{"compound": "SiO2/HfO2 (amorphous, oxide dipole layer with Gd/Tm = 50/50)", "method": "ML-r2SCAN", "remark": "a learned potential made the glass; this method failed a lab check; the HfO2 is largely crystalline", "change in threshold voltage [V]": -0.345}
{"compound": "SiO2/HfO2 (amorphous, oxide dipole layer with Rb/Na = 50/50)", "method": "ML-r2SCAN", "remark": "a learned potential made the glass; this method failed a lab check; the HfO2 is largely crystalline", "change in threshold voltage [V]": -1.950}
{"compound": "SiO2/HfO2 (amorphous, oxide dipole layer with Ag/Yb = 50/50)", "method": "ML-r2SCAN", "remark": "a learned potential made the glass; this method failed a lab check; the HfO2 is largely crystalline", "change in threshold voltage [V]": -0.792}
{"compound": "amorphous SiO2–HfO2 dielectric stack whose Sm–Nb–O interlayer contains 10.9×10¹⁴ cations per square centimetre (50% Sm and 50% Nb)", "method": "ML-r2SCAN", "remark": "a learned potential made the glass; this method failed a lab check; the HfO2 is largely crystalline", "change in threshold voltage [V]": -0.255}
{"compound": "amorphous SiO2/HfO2 with an oxide layer of 50% La and 50% Na", "method": "ML-r2SCAN", "remark": "a learned potential made the glass; this method failed a lab check; the HfO2 is largely crystalline", "change in threshold voltage [V]": -1.200}
{"compound": "amorphous SiO2/HfO2 with an oxide layer of Ga, at 3.6×10¹⁴ cations/cm²", "method": "ML-r2SCAN", "remark": "a learned potential made the glass; this method failed a lab check; the HfO2 is largely crystalline", "change in threshold voltage [V]": 0.134}
{"compound": "amorphous SiO2/HfO2 with an oxide layer of 50% Sc and 50% Y", "method": "ML-r2SCAN", "remark": "a learned potential made the glass; this method failed a lab check; the HfO2 is largely crystalline", "change in threshold voltage [V]": -0.261}
{"compound": "amorphous SiO2/HfO2 with an oxide layer of 75% In and 25% Dy", "method": "ML-r2SCAN", "remark": "a learned potential made the glass; this method failed a lab check; the HfO2 is largely crystalline", "change in threshold voltage [V]": -0.197}